Machine-learning estimates, not calculations

With ML-predicted r2SCAN+rVV10, we obtain for bcc Li (110) with a cubic ScB12 (111) overlayer a work of separation per unit area of 3.72 J/m². With ML-predicted r2SCAN+rVV10, we obtain for tetragonal Ta5Ge3 (110) with a cubic Sr3SnO (110) overlayer a work of separation per unit area of 1.64 J/m². Calculations on tetragonal Ca4As2O (101) with a cubic Fe (110) overlayer with ML-predicted r2SCAN+rVV10 (remark: this method failed a lab check: work of separation) yield a work of separation per unit area of 1.68 J/m². With ML-predicted r2SCAN+rVV10, we obtain for I4/mcm W5Si3(110) on F-43m CdS(110) (remark: this method failed a lab check: work of separation) a work of separation per unit area of 2.03 J/m².